Properties predicted by machine learning for materials that may not exist.

Q: What does ML-r2SCAN+U give for MnCr₄O₁₂ in #1?
A: The log moment slope with log volume is 0.07.